ZnAlAsS (space group R3m) was studied in ML-DD-r2SCANH with spin-orbit coupling, where its estimated band gap equals 2.55 eV.